Approximate values from a learned model for known or invented materials (not calculations):

Task: estimate the ML model of a dielectric-dependent hybrid + spin-orbit coupling result for a β-(In0.25Ga0.75)2O3/β-(Al0.75Ga0.25)2O3 heterostructure (substrate: β-Al0.5Ga1.5O3(−201)) (remark: this method failed a lab check).
Answer: valence-band edge of the first layer above that of the second layer 0.74 eV

Q: What does ML-r²SCAN give for Sn5V18Ge30N12 (space group R3)?
A: The plasma frequency ω_p is 1.56 eV.

Task: estimate the ML-r²SCAN result for ZnLaSr2(110) (space group P4mm).
Answer: work function Φ 2.75 eV

Q: What does ML-r2SCAN+rVV10 give for amorphous Sb35Se43Si22 (remark: a learned potential made the glass)?
A: The modulus of elasticity is 20.3 GPa.